Surrogate-model predictions

ML-estimated r²SCAN+rVV10 predicts that a fcc Cu(100)/tetragonal Ba2Nb5O9(001) junction has a separation work of 1.47 J m⁻².

ML-estimated r²SCAN+rVV10 predicts that Ca(001) in contact with rutile-type MgF2(100) (remark: this method failed a lab check: a work of adhesion's change between two substrates) has an ideal work of separation (W_sep) of 0.51 J m⁻².

ML-estimated r²SCAN+rVV10 gives I4/mmm Y2BiO2(001) on I4/mmm ZrAl3(001) a separation work of 2.37 J m⁻².

ML-estimated r²SCAN+rVV10 predicts that Ti(0001) in contact with B-ended CuAl2-type Mo2B(001) (remark: this method has passed no lab check, and failed one on pairs that react) has an ideal work of separation (W_sep) of 5.47 J m⁻².

ML-estimated r²SCAN+rVV10 predicts that a tetragonal HfH2(101)/hexagonal YCu5(10-10) junction has a separation work of 2.03 J m⁻².

ML-estimated r²SCAN+rVV10 predicts that a fcc Au(100)/tetragonal Zr2Ni(211) junction has a separation work of 4.09 J m⁻².

ML-estimated r²SCAN+rVV10 gives a hexagonal Ti2GaC(0001)/hexagonal SrAg5(0001) junction a separation work of 3.05 J m⁻².

ML-estimated r²SCAN+rVV10 predicts that an orthorhombic InSbS3(001)/rhombohedral KNdTe2(0001) junction has a separation work of 0.46 J m⁻².

ML-estimated r²SCAN+rVV10 predicts that an orthorhombic TlAgTe(100)/rhombohedral MgTiO3(01-12) junction has a separation work of 0.49 J m⁻².

ML-estimated r²SCAN+rVV10 gives a B2 VTc(110)/monoclinic As2Se3(010) junction (remark: this method failed a lab check: work of separation) a separation work of 2.41 J m⁻².

ML-estimated r²SCAN+rVV10 predicts that a hcp Os(10-11)/cubic Ge(100) junction (remark: this method failed a lab check: work of separation) has a separation work of 3.62 J m⁻².

ML-estimated r²SCAN+rVV10 gives an orthorhombic Ru2Si(100)/orthorhombic CuSbS2(001) junction (remark: this method failed a lab check: work of separation) a separation work of 2.77 J m⁻².

ML-estimated r²SCAN+rVV10 gives an orthorhombic PtGe2(110)/cubic TiC(100) junction a separation work of 1.44 J m⁻².

ML-estimated r²SCAN+rVV10 gives a monoclinic MoO2(100)/hexagonal TaSi2(0001) junction a separation work of 2.23 J m⁻².

ML-estimated r²SCAN+rVV10 gives a hexagonal Mg(10-10)/ilmenite-type CaSnO3(01-12) junction (remark: this method failed a lab check: work of separation) a separation work of 1.82 J m⁻².

ML-estimated r²SCAN+rVV10 gives a hexagonal Hf(0001)/tetragonal RbAgO(101) junction (remark: this method failed a lab check: work of separation) a separation work of 2.66 J m⁻².

ML-estimated r²SCAN+rVV10 gives a hexagonal Pm(0001)/cubic LaP(100) junction (remark: this method failed a lab check: work of separation) a separation work of 1.81 J m⁻².

ML-estimated r²SCAN+rVV10 gives a tetragonal Nb3B2(100)/hcp Os(10-10) junction a separation work of 5.75 J m⁻².

ML-estimated r²SCAN+rVV10 predicts that an antifluorite Mg2Si(110)/rhombohedral KLaO2(0001) junction has a separation work of 0.25 J m⁻².

ML-estimated r²SCAN+rVV10 predicts that an orthorhombic Na2PtO2(010)/rock-salt SrPo(100) junction has a separation work of 0.75 J m⁻².

ML-estimated r²SCAN+rVV10 gives an orthorhombic SrGd2O4(001)/tetragonal MnF2(100) junction a separation work of 1.29 J m⁻².

ML-estimated r²SCAN+rVV10 gives P21/m ZrSe3(001) on F-43m GaP(100) a separation work of 0.31 J m⁻².

ML-estimated r²SCAN+rVV10 gives a hexagonal Hf(0001)/orthorhombic PbBr2(001) junction (remark: this method failed a lab check: work of separation) a separation work of 1.83 J m⁻².

ML-estimated r²SCAN+rVV10 gives Y(0001) in contact with fluorite-type SrF2(111) (remark: this method failed a lab check: a work of adhesion's change between two substrates) an ideal work of separation (W_sep) of 0.68 J m⁻².

ML-estimated r²SCAN+rVV10 gives a fcc Au(100)/layered LiNbO2(0001) junction (remark: this method failed a lab check: work of separation) a separation work of 1.15 J m⁻².

ML-estimated r²SCAN+rVV10 gives a rock-salt MgO(100)/chalcopyrite AgAlTe2(110) junction a separation work of 0.35 J m⁻².

ML-estimated r²SCAN+rVV10 gives a hexagonal Zr5Al3C(0001)/hexagonal Ta3AlC2(0001) junction a separation work of 4.52 J m⁻².

ML-estimated r²SCAN+rVV10 gives an orthorhombic RuB2(001)/orthorhombic SiS2(010) junction (remark: this method failed a lab check: work of separation) a separation work of 0.95 J m⁻².

ML-estimated r²SCAN+rVV10 gives a cubic NiMnSb(111)/cubic ZrMo2(111) junction a separation work of 4.04 J m⁻².

ML-estimated r²SCAN+rVV10 gives Ba(110) in contact with ruthenium diboride-type OsB2(210) (remark: this method has passed no lab check, and failed one on pairs that react) an ideal work of separation (W_sep) of 2.12 J m⁻².

ML-estimated r²SCAN+rVV10 gives a cubic Ir(110)/monoclinic LaTaO4(100) junction (remark: this method failed a lab check: work of separation) a separation work of 2.11 J m⁻².

ML-estimated r²SCAN+rVV10 predicts that a NaTl-type LiGa(111)/monoclinic NbSb2(20-1) junction has a separation work of 1.05 J m⁻².